ordered Mg$_{0.25}$Zn$_{0.75}$CdGeTe$_4$ [P1]; ML-r2SCAN meta-GGA; estimated band gap: 1.00 eV
B$_3$BeHf$_{12}$Si$_6$ [Pmm2]; ML-r2SCAN, quasi-harmonic to first order; mean linear thermal expansion coefficient at room temperature from r2SCAN: 7.0 ppm/K
β-Al0.5In0.25Ga1.25O3/β-Al1.5Ga0.5O3 on β-Al1.5In0.25Ga0.25O3(001); an ML model of a dielectric-dependent hybrid + SOC (remark: this method failed a lab check); electron barrier from the first layer into the second layer: 1.17 eV
As$_3$H$_3$O$_8$V [P2$_1$/m]; ML-r2SCAN+U (remark: without LO-TO splitting); highest optical phonon frequency at Γ: 3479 cm^-1